However they are worded, all statements below give machine-learned estimates of the named method's results, not calculations or measurements. Some random noise has been added.

Estimated binding energy (positive if they attract) (between neutral defects) for the Br_Ge–Li_i center in diamond-cubic germanium (ML-estimated HSE): 1.12 eV.
Property: relaxed interfacial work of separation; system: a layer of Cr(110) on a substrate of Ta2C(01-12) with N at a dose of 5.9e14 cm^-2 sandwiched between them (remark: not checked against measurements); ML-estimated r²SCAN value: 3.91 J m⁻².
Q: What is the ML-estimated HSE pairing energy for neutral pair from neutral constituents (positive if bound) for a complex of substitutional Zr and N in an interstitial position (Zr(Si)–N(i)) in Si? A: about 1.6 eV.
Entry for a pair made of Ru at an interstitial site and Si at the Se position in cubic ZnSe: ML-estimated HSE E_bind (energy cost of separating the pair) for neutral defects = 3.40 eV.
[ML-estimated r²SCAN] The bulk-to-interface transfer energy (dopant energy at the best interface site minus that in the semiconductor) for a single Te atom replacing Si where ZrGe meets Si(001) (remark: an idealized interface) is -2.44 eV.
For the Sb(0001)/CoSi2(110) boundary decorated with 5.0e14 N atoms per square centimetre (remark: not checked against measurements), the interfacial work of separation (both surfaces relaxed, impurity retained by the one that binds it more strongly) expected from ML-estimated r²SCAN is 0.3 J m⁻².
Note that the ML-estimated HSE pair binding energy (neutral defects, energy cost of separating the pair) for a defect pair of a fluorine dopant on a germanium site and a hydrogen dopant on a silicon site in zinc-blende SiGe (F-43m, no. 216, compositionally ordered alloy) is 2.5 eV.
Question: For the Bi_Si substitutional defect at an interface site in the Pt2Si/SiGe(001) stack (remark: an idealized interface), what is the minimum segregation energy (interface minus semiconductor interior, at the most favourable site) in ML-estimated r²SCAN? Answer: -0.3 eV.
For a P–Te defect pair (PN–TeN) in β-Si3N4, ML-estimated HSE gives the E_b for neutral pair from neutral constituents (isolated defects minus complex) as 1.2 eV.
In the case of the complex formed by an Al-for-Si substitution and interstitial Li in zinc-blende Si₀.₅Ge₀.₅ (ordered mixed crystal), the binding energy E_b for neutral defects (positive means attraction) from ML-estimated HSE is 1.21 eV.
